Approximate values from a learned model for real and hypothetical materials (not simulated directly):

| Compound | Space group | System | Functional | Remark | Result |
|---|---|---|---|---|---|
| Li2Zn4Cr2Mn3TiO16 | P21, no. 4 | - | ML-r2SCAN+U | - | Js 0.530 T |
| La3RhGe2In3 | I-43m, no. 217 | - | ML-r2SCAN | - | Young's modulus of elasticity 102 GPa |
| Pb3O2Br2 | C2/m, no. 12 | - | ML-r2SCAN+rVV10 shifted to the HSE06 gap | - | direct-transition absorption coefficient α(589 nm) 0.0 per μm |
| Y4GaSeS2 | P2/m, no. 10 | - | ML-r2SCAN | - | smallest eigenvalue of the unscreened plasma frequency tensor 3.33 eV |
| Ti2Nb2MoRh2W | C2/m | - | ML-r2SCAN | - | −ε1/ε2 at 633 nm 0.08 |
| RbH | Fm-3m | - | ML-r2SCAN+rVV10 | - | electron DOS mass mde 1.12 m_0 |
| Si5O(PO4)6 | R-3, no. 148 | H interstitial defect, at the allowed chemical potentials that minimize its formation energy | ML-r2SCAN with HSE06 band edges | further charges may be stable | formation energy E_f of the defect with charge -1 for a Fermi level at the top of the valence band 6.85 eV |
| Y2ZnS4 | Pnma | F on S's site, in the growth that favours it most | ML-r2SCAN with HSE06 band edges | further charges may be stable | formation energy E_f of the defect with charge 0 for a Fermi level at the top of the valence band 2.05 eV |